Summary
ZrMo₁.₈W₀.₂O₈
ML-estimated band gap: 3.1 electronvolts
Br₁₁Cs₃Pb₄ has an ML-estimated band gap E_g that is 2.59 eV.
At room temperature the ML-estimated bandgap of OPtSe is approximately 1.1 eV.
We study GeP₂, whose ML-estimated fundamental band gap is 0.98 eV.
Subject: PbC2S2(OF)6 ML-estimated bandgap
Hi, the value is 5.81 electron-volts.
# room-temperature ML-estimated band gap for Ag₃Al₆SnTb₃Te₁₆
value = '0.96 electronvolts'
Sample: Si₀.₇₉Sn₀.₂₁. Known ML-estimated band gap: 0.58 electronvolts.